| compound | space group | theory | r²SCAN orientation-averaged coefficient of linear thermal expansion at 300 K [×10⁻⁶ K⁻¹] |
|---|---|---|---|
| Fe$_5$Si | P$\bar{3}$m1 | ML-r²SCAN, quasi-harmonic to first order | 12.2 |